# Surrogate-model predictions for known or invented materials (not simulated directly)

According to ML-r²SCAN, SrCaSbF (P4/nmm, No. 129) has a vibrational Helmholtz free energy at 1000 K of -428 meV per atom.

According to ML-r²SCAN, Na<sub>2</sub>TiOSe<sub>2</sub> (P2<sub>1</sub>/c, No. 14) has a vibrational Helmholtz free energy at 1000 K of -378 meV per atom.

At the ML-r²SCAN level, EuCoOS (P6<sub>3</sub>mc, No. 186) shows a vibrational Helmholtz free energy at 1000 K of -337 meV per atom.

According to ML-r²SCAN+U, MnPoF6 (R-3) has a vibrational Helmholtz free energy at 1000 K of -349 meV per atom.

According to ML-r²SCAN, Zn<sub>2</sub>SnSiP<sub>4</sub> (I-4, No. 82) has a vibrational Helmholtz free energy at 1000 K of -304 meV per atom.

At the ML-r²SCAN+U level, Mg<sub>2</sub>CrSbO<sub>6</sub> (P2<sub>1</sub>/c, No. 14) shows a vibrational Helmholtz free energy at 1000 K of -173 meV per atom.

At the ML-r²SCAN level, MgAl2Cr (Cmmm) shows a vibrational Helmholtz free energy at 1000 K of -306 meV per atom.

According to ML-r²SCAN+rVV10, Ba<sub>5</sub>Tl<sub>3</sub> (P6<sub>3</sub>/mcm, No. 193) has a vibrational Helmholtz free energy at 1000 K of -648 meV per atom.

At the ML-r²SCAN level, Ni<sub>2</sub>NbSn (Fm-3m, No. 225) shows a vibrational Helmholtz free energy at 1000 K of -432 meV per atom.

According to ML-r²SCAN+rVV10, NbIn<sub>3</sub>Ag<sub>10</sub>Se<sub>3</sub>S<sub>9</sub> (R3m, No. 160) has a vibrational Helmholtz free energy at 1000 K of -465 meV per atom.

According to ML-r²SCAN, V<sub>6</sub>Pb<sub>6</sub>Se<sub>7</sub> (I4<sub>1</sub>md, No. 109) has a vibrational Helmholtz free energy at 1000 K of -465 meV per atom.

At the ML-r²SCAN+U level, Cs<sub>2</sub>Lu<sub>4</sub>SnO<sub>8</sub> (C2/c, No. 15) shows a vibrational Helmholtz free energy at 1000 K of -322 meV per atom.

According to ML-r²SCAN, RbNaYNbO<sub>5</sub> (P4/nmm, No. 129) has a vibrational Helmholtz free energy at 1000 K of -268 meV per atom.

At the ML-r²SCAN level, LiCu2PS4 (I-42m) shows a vibrational Helmholtz free energy at 1000 K of -314 meV per atom.

At the ML-r²SCAN level, La5Ni2O12 (C2/m) shows a vibrational Helmholtz free energy at 1000 K of -248 meV per atom.

According to ML-r²SCAN+U, ZrV<sub>2</sub>O<sub>4</sub> (I4<sub>1</sub>/a, No. 88) has a vibrational Helmholtz free energy at 1000 K of -199 meV per atom.

At the ML-r²SCAN+U level, Mn<sub>2</sub>Al<sub>4</sub>Ge<sub>5</sub>O<sub>18</sub> (Cccm, No. 66) shows a vibrational Helmholtz free energy at 1000 K of -172 meV per atom.

At the ML-r²SCAN level, Mg<sub>4</sub>SnGe (R-3m, No. 166) shows a vibrational Helmholtz free energy at 1000 K of -371 meV per atom.

At the ML-r²SCAN level, Ba<sub>9</sub>Y<sub>12</sub>In<sub>9</sub>Sn<sub>6</sub>P<sub>2</sub>N<sub>12</sub> (P-3m1, No. 164) shows a vibrational Helmholtz free energy at 1000 K of -411 meV per atom.

At the ML-r²SCAN+U level, Zr<sub>2</sub>ZnMgO<sub>6</sub> (P-1, No. 2) shows a vibrational Helmholtz free energy at 1000 K of -210 meV per atom.

At the ML-r²SCAN+rVV10 level, Sc<sub>3</sub>In<sub>3</sub>HfSe<sub>8</sub> (R-3m, No. 166) shows a vibrational Helmholtz free energy at 1000 K of -475 meV per atom.

At the ML-r²SCAN+U level, Sr<sub>3</sub>Fe<sub>2</sub>O<sub>6</sub> (Aem2, No. 39) shows a vibrational Helmholtz free energy at 1000 K of -268 meV per atom.

At the ML-r²SCAN level, BiAgO<sub>2</sub> (C2/m, No. 12) shows a vibrational Helmholtz free energy at 1000 K of -364 meV per atom.

According to ML-r²SCAN, Ba<sub>11</sub>In<sub>3</sub>Ga<sub>4</sub> (R-3m, No. 166) has a vibrational Helmholtz free energy at 1000 K of -609 meV per atom.

At the ML-r²SCAN level, Ir<sub>4</sub>MnS<sub>8</sub> (C2/m, No. 12) shows a vibrational Helmholtz free energy at 1000 K of -289 meV per atom.

According to ML-r²SCAN, lanthanum vanadate (I4<sub>1</sub>/a, No. 88) has a vibrational Helmholtz free energy at 1000 K of -225 meV per atom.

At the ML-r²SCAN level, K<sub>2</sub>Pt(CO)<sub>4</sub> (P4/mmm, No. 123) shows a vibrational Helmholtz free energy at 1000 K of -242 meV per atom.

At the ML-r²SCAN level, Mg<sub>2</sub>GeP<sub>4</sub> (Pnma, No. 62) shows a vibrational Helmholtz free energy at 1000 K of -290 meV per atom.

At the ML-r²SCAN+U level, Ba3La2V4CoO15 (P-1) shows a vibrational Helmholtz free energy at 1000 K of -254 meV per atom.

According to ML-r²SCAN, SrNiGa2 (Cmcm) has a vibrational Helmholtz free energy at 1000 K of -437 meV per atom.

At the ML-r²SCAN level, Co<sub>4</sub>Ga<sub>3</sub>Ge<sub>3</sub> (P3m1, No. 156) shows a vibrational Helmholtz free energy at 1000 K of -367 meV per atom.